Machine-learning estimates, not calculations

HfO2 (space group Pca21), substitutional iodine on the oxygen sublattice paired with a tantalum atom occupying a hafnium site by surrogate HSE06 → binding energy (positive if they attract) (Fermi level at the host's own trapped hole's level) -0.47 eV
4H-SiC, B dopant on a Si site neighboring the vanadium interstitial by ML-predicted HSE → binding energy (positive if they attract) (B_Si(-1) + vanadium_i(0) → B_Si–vanadium_i(-1)) 1.04 eV